formula, symmetry, functional, surface energy [J/m²]
ZrRhGe(100) slab, Pnma, ML-r²SCAN, 2.2